Neural-network predictions for known or invented materials.

Compound	Method	Remark	Result
solid solution of sulfur in ruthenium at a temperature of 500 K	ML-r²SCAN	-	free energy of segregation to grain boundaries -1.7 eV
melt-quenched amorphous P–Ga–Ge–O (18.5 at.% P, 10.2 at.% Ga, 3.2 at.% Ge and 68.1 at.% O)	ML-r²SCAN	a learned potential made the glass	static dielectric constant 5.7